Estimated by a model fitted to DFT

NiTe₂(0001) (P-3m1)/NiSb(10-10) (P6₃/mmc); ML-estimated r2SCAN+rVV10; interface separation energy: 0.61 J/m²
NiGe(101) (Pnma)/SmRh(110) (Pm-3m); ML-estimated r2SCAN+rVV10; interface separation energy: 2.8 J/m²
Im-3m Nb(110) on Fm-3m CdF2(110); ML-estimated r2SCAN+rVV10 (remark: this method failed a lab check: work of separation); interface separation energy: 2.45 J/m²
VIr₃(110) (Pm-3m)/Sb₂S₃(100) (Pnma); ML-estimated r2SCAN+rVV10 (remark: this method failed a lab check: work of separation); interface separation energy: 2.57 J/m²
SiC(110) (F-43m)/LiB₃O₅(100) (Pna2₁); ML-estimated r2SCAN+rVV10; interface separation energy: 1.57 J/m²
ZrRh₃(111) (Pm-3m)/Ta₄AlC₃(0001) (P6₃/mmc); ML-estimated r2SCAN+rVV10; interface separation energy: 5.21 J/m²
CrO₂(101) (P4₂/mnm)/Os(0001) (P6₃/mmc); ML-estimated r2SCAN+rVV10; interface separation energy: 2.64 J/m²
PdCoO₂(01-12) (R-3m)/LaZn(111) (Pm-3m); ML-estimated r2SCAN+rVV10; interface separation energy: 2.76 J/m²
LaTe(100) (Fm-3m)/Li₂CN₂(101) (I4/mmm); ML-estimated r2SCAN+rVV10 (remark: this method failed a lab check: work of separation); interface separation energy: 0.6 J/m²
film of Fe(110) on Li₃PO₄(010); ML-estimated r2SCAN+rVV10 (remark: this method failed a lab check: a work of adhesion's change between two substrates); work of interfacial separation per unit area: 0.81 J/m²
Li₂Te(110) (Fm-3m)/Cu₂CdSnTe₄(101) (I-42m); ML-estimated r2SCAN+rVV10; interface separation energy: 0.55 J/m²
MgB₂(10-10) (P6/mmm)/SrSi₆N₈(010) (Imm2); ML-estimated r2SCAN+rVV10 (remark: this method failed a lab check: work of separation); interface separation energy: 2.71 J/m²